Machine-learning estimates, not calculations

Task: estimate the ML-HSE06 result for interstitial Li beside an extra, interstitial Ga atom in α-GaN.
Answer: energy lowering upon pairing, Ga_i(+1) + Li_i(+1) → Ga_i–Li_i(+2) -0.11 eV

Q: What does ML-predicted HSE06 give for the In_Al substitutional defect and a single B atom replacing Al side by side in theta-Al2O3 [C2/m]?
A: The energy released by the reaction B_Al(+1) + In_Al(0) → B_Al–In_Al(+1) is 0.24 eV.

Task: estimate the estimated HSE06 result for Si occupying one O site next to the Al-on-Si substitution in quartz (SiO2) [P3221].
Answer: energy lowering upon pairing, Al_Si(-1) + Si_O(0) → Al_Si–Si_O(-1) -0.04 eV

Q: What does ML-predicted HSE06 give for one Cu atom in an interstitial position next to a single Na interstitial in Si-I?
A: The charge-neutral pair binding energy is 0.37 eV.

Q: What does estimated HSE06 give for Mg on Hf's site next to Na on Hf's site in monoclinic HfO2?
A: The complex binding energy, Mg_Hf(0) + Na_Hf(0) → Mg_Hf–Na_Hf(0) is 1.16 eV.

Task: estimate the estimated HSE06 result for a vacancy on the S sublattice adjacent to Sn substituting for Mo in bulk 2H-MoS2.
Answer: binding energy for E_F pinned at mid-gap 0.81 eV

Task: estimate the ML-predicted HSE06 result for a complex of Si in place of one As atom and Ti substituting for Ga in zinc-blende GaAs [F-43m].
Answer: binding energy when E_F lies at mid-gap 0.5 eV

Task: estimate the surrogate HSE06 result for selenium at a silicon site paired with a hydrogen interstitial in 3C-SiC [F-43m].
Answer: binding energy (attraction positive) for Se_Si(+2) + H_i(-1) → Se_Si–H_i(+1) 1.4 eV

Task: estimate the ML-predicted HSE06 result for Mo on the Al site paired with substitutional Zn on the Al sublattice in wurtzite AlN.
Answer: reaction energy gain for Mo_Al(+1) + Zn_Al(-1) → Mo_Al–Zn_Al(0) 0.63 eV

Q: What does estimated HSE06 give for the 1NN complex of an interstitial Li atom with the N_i defect in α-quartz GeO2?
A: The binding energy (positive if they attract) (Li_i(+1) + N_i(-2) → Li_i–N_i(-1)) is 2.63 eV.

Task: estimate the surrogate HSE06 result for the Lu_Zr-V_O pair in baddeleyite (ZrO2).
Answer: binding energy (positive if they attract) (Lu_Zr(-1) + v_O(-1) → Lu_Zr–v_O(-2)) -0.26 eV

Task: estimate the ML-estimated HSE06 result for a complex of Mn substituting for Zr and W substituting for Zr in Hf0.5Zr0.5O2 in hafnia's polar orthorhombic form, with Hf and Zr in alternate (001) planes.
Answer: binding energy of the -1 complex 0.58 eV

Q: What does ML-HSE06 give for the 1NN complex of the Mo_Ga substitutional defect with S on the O sublattice in β-Ga2O3?
A: The energy gain upon Mo_Ga(+2) + S_O(+4) → Mo_Ga–S_O(+6) is -1.97 eV.

Task: estimate the ML-estimated HSE06 result for the N_i-N_i complex in zinc-blende ZnS [F-43m].
Answer: binding energy (positive if they attract) (Fermi level at the valence band's top) 0.9 eV

Task: estimate the surrogate HSE06 result for a defect pair of Cr at an interstitial site and vanadium at an interstitial site in Si2N2O [No. 36].
Answer: binding energy Eb (Cr_{i}^• + vanadium_{i}^•• -> (Cr_{i}–vanadium_{i})^•••, positive if bound) -0.75 eV